Compound	Space group	Theory	Interband ε2 (0.75 eV)
Y2PuIn6SnAs2Se8	P-42m, #111	ML-r2SCAN+rVV10	8.7
VCu5Si2	R-3m, #166	ML-r²SCAN	35.4
ScW5	C2/m, #12	ML-r²SCAN	53
Sc2CoAg	P4/mmm, #123	ML-r²SCAN	24.9
Sc6PdIn5	Cmmm, #65	ML-r²SCAN	37.6
CaZnBi8Pd2	I4mm, #107	ML-r²SCAN	79
Ca2Rh3Al	R-3m, #166	ML-r²SCAN	49.4
Zn2TiCa	P63/mmc, #194	ML-r²SCAN	40.3
Au5MnMg6	Cmmm, #65	ML-r²SCAN	55
HfZn3Sb4Pt	Cmce, #64	ML-r²SCAN	33.0
Ti3C2S2	R-3m, #166	ML-r2SCAN+rVV10	12.6
Nd2Fe4Co13	C2/m, #12	ML-r²SCAN	61
Y3Au4Zn4	Pm	ML-r²SCAN	56
BaPdBi3	Pmn21, #31	ML-r²SCAN	41.4
DyCaRhCu	Amm2, #38	ML-r²SCAN	36.4
Ti4Rh3Pt	Pmm2, #25	ML-r²SCAN	45.4
NbSn	Cmcm, #63	ML-r²SCAN	36.8
Ge2IrSn2	C2/m, #12	ML-r²SCAN	34.9
ScPtZnGa	F-43m, #216	ML-r²SCAN	7.3
AuAs3	Pmm2, #25	ML-r²SCAN	44.3
Ti6SGa	P-6m2, #187	ML-r²SCAN	52
AuPtTeO6	P-31c, #163	ML-r²SCAN	9.6
Ba2AuZn4Ge3	P-6m2	ML-r²SCAN	26.0
ScZr2Ir	Imm2, #44	ML-r²SCAN	45.9